Properties predicted by machine learning for possibly hypothetical materials

Rb2PoTi3O9 (space group P63/m) | ML-r²SCAN | optical permittivity ε_opt 4.50
Ca3V2O8 (space group Cmce) | ML-r²SCANh | optical permittivity ε_opt 3.40
Li2SrSiS4 (space group I-42m) | ML-HSE06 | optical permittivity ε_opt 4.29
Sr3SbO7Fe (space group #7) | ML-r²SCAN | optical dielectric constant calculated with r2SCAN 4.14
FeCs2YO4 (space group #164) | ML-r²SCAN | optical permittivity ε_opt 4.04
Tl4Ba6S5O5F4 (space group #139) | ML-r²SCAN | optical permittivity ε_opt 5.48
Be7LiN5 (space group #194) | ML-r²SCAN | optical permittivity ε_opt 4.31
Sr3SnS4 (space group Pm-3m) | ML-r²SCAN | optical dielectric constant calculated with r2SCAN 8.2
WMg2CuO6 (space group #1) | ML-HSE06 | optical permittivity ε_opt 4.16
Cd2SSe (space group #157) | ML-r²SCAN | optical dielectric constant calculated with r2SCAN 5.98
Sc2ZrO5 (space group C2/c) | ML-r²SCAN | optical dielectric constant calculated with r2SCAN 4.36
magnesium indium selenide (MgIn2Se4) (space group #166) | ML-r²SCAN and r²SCAN+rVV10 | optical permittivity ε_opt 6.41
TaNb2Ag4SbO12 (space group P21212) | ML-r²SCAN | optical permittivity ε_opt 5.75
SnNbO4 (space group Cm) | ML-HSE06 | optical permittivity ε_opt 5.34
BaSrIn2Se5 (space group Cmcm) | ML-PBEsol | optical permittivity ε_opt 7.34
Mo3La11NaS2N16 (space group #81) | ML-HSE06 | optical permittivity ε_opt 6.79